Estimates for ideal, clean interfaces

Crystal, Method, Remark, Work of separation [J m⁻²]
lithium (100) deposited on strontium molybdate (001), estimated r2SCAN+rVV10, this method failed a lab check: work of separation, 0.93
Ti2AlC (0001) deposited on molybdenum (111), estimated r2SCAN+rVV10, -, 4.15
cadmium tin arsenide (110) deposited on LiAlSi (110), estimated r2SCAN+rVV10, -, 1.7
zirconium (10-11) deposited on sodium iodide (110), estimated r2SCAN+rVV10, this method failed a lab check: work of separation, 0.78
triiron silicide (110) deposited on lanthanum indate (100), estimated r2SCAN+rVV10, this method failed a lab check: work of separation, 2.41
sodium iodide (100) deposited on Te2SO7 (010), estimated r2SCAN+rVV10, -, 0.17
Pm-3m RuAl(111) on I222 Ag2BaSnSe4(010), estimated r2SCAN+rVV10, this method failed a lab check: work of separation, 2.56
silicon carbide (100) [F-43m] deposited on cubic zirconia (111), estimated r2SCAN+rVV10, -, 3.04